Q: What does ML-r²SCAN give for ScCuMgGe2 in P1?
A: The bulk modulus under hydrostatic loading is 85 GPa.

Task: estimate the ML-r²SCAN result for Pd5W4Mo in P4/mmm.
Answer: width of the photon-energy range with hyperbolic dispersion 0.000 eV

Q: What does ML-r²SCAN+rVV10 give for LuIn2Sn4Bi3Se10 in P4mm?
A: The real part of the relative permittivity at 633 nm is 10.3.

Task: estimate the ML-r²SCAN result for AlSi15SnIr16Pd7 in I-4m2.
Answer: CIELAB lightness 74.1